Estimates, from a fitted model

# ML-estimated enthalpy of formation from the elements [eV/atom]; ML-estimated coefficient of linear thermal expansion [10⁻⁶/K]; ML-estimated Debye temperature [K]; ML-estimated total thermal conductivity [W m⁻¹ K⁻¹]; ML-estimated modulus of compression [GPa]
ScH1.02O0.98 is -2.4 11.3 675 9 126
ScO3 is -2.4 11.9 598 6.2 131
HReO4 is -1.4 35.6 215 2.6 18.9
KYH4 is -0.50 21.7 372 4.1 28.2
P4_2/mnm Al3Co is -0.41 12.1 556 8 121
OTl is -0.78 17.7 164 2.0 59
LiTcO4 is -1.7 39.7 304 2.8 28.4
Li15RbN3Cl7 is -1.3 25.0 410 1.7 32.0